Calculated results with some random noise added

compound, space group, system, theory, migration barrier (within the (0 0 1) plane) [eV]
WSe2, P63/mmc, "migration of interstitial C, bulk 2H, charge 0", approximate r2SCAN, 1.92